Estimates for ideal, clean interfaces

According to ML-estimated r2SCAN+rVV10, a Cu2S(100) (P4_32_12)/InGaSb2(100) (P-4m2) [zincblende (110)] junction has an ideal work of separation of 0.5 J m-2.

According to ML-estimated r2SCAN+rVV10, a HgCdO2(11-1) (C2/m)/RuGe(100) (P2_13) junction has an ideal work of separation of 1.5 J m-2.

At the ML-estimated r2SCAN+rVV10 level, I41/a CaMoO4(001) on I-4 ZnGa2S4(100) shows an ideal work of separation of 0.3 J m-2.

According to ML-estimated r2SCAN+rVV10, a Mo3Ge(111) (Pm-3n)/V(110) (Im-3m) junction has an ideal work of separation of 4.8 J m-2.

At the ML-estimated r2SCAN+rVV10 level, a NiGe(001) (Pnma)/NbAs(103) (I4_1md) junction shows an ideal work of separation of 2.2 J m-2.

At the ML-estimated r2SCAN+rVV10 level, a La3TaO7(110) (Cmcm)/Li2S(111) (Fm-3m) junction shows an ideal work of separation of 1.4 J m-2.

According to ML-estimated r2SCAN+rVV10, a ScGe(001) (Cmcm)/CoPt(100) (P4/mmm) junction has an ideal work of separation of 3.8 J m-2.

At the ML-estimated r2SCAN+rVV10 level, a Cu3Au(100) (Pm-3m)/Hf2Si(211) (I4/mcm) junction shows an ideal work of separation of 3.7 J m-2.